Estimates, from a fitted model

Columns: ML-estimated highest zone-centre phonon frequency [cm-1]; ML-estimated bulk modulus B [GPa]; ML-estimated volume per atom [Å³]
Sr4Mg3SnP6 350 51 25
NdNb5O14 930 180 12.5
HoCdSn 170 63 25
Ca3Ta2O8 850 114 13.1
CsZn3F7 (C2/c, #15) 580 48.0 14.5
Li2Ti6O15 910 126 12.0
CuMoF6 620 20.1 13.5
MnNO3 1300 60 11.5
CsNaTm4O7 650 98 15.2
Fm-3m GdTaZn2Se6 260 49.0 24
BO 1500 43.1 11.3
KCr(GeO3)2 900 89 12.9
Cu2NiSnTe4 210 51 26
Cs2V4Cu3O12 920 41.6 15.3
Ba6RbF5 180 21.9 34
KYO2 470 85 15.9
F2 1100 4.01 15.2
MoSiAs 440 171 15.4
LiFeSb 300 49.5 17.6
ZnInAs2 240 61 24
HfAs2 250 129 18.5
K2AsSbO6 870 53 15.1
Ru2S3 440 172 15.1
BaSr2ReB4H25 2300 24.3 10.2
K2NiGe4N4 760 66 17.1
Ge2SrOsO6 880 100 13.4
LiBi0.25Fe0.75F4 620 58 11.8
GaVO4 990 111 11.9
SrCo(SeO3)2 (Pnma, #62) 840 50.1 14.5
Mg2CdSe3 300 51 27
Cd3Si2SeS6 560 45.3 23
Hg2P2H4Se9 1700 18.2 22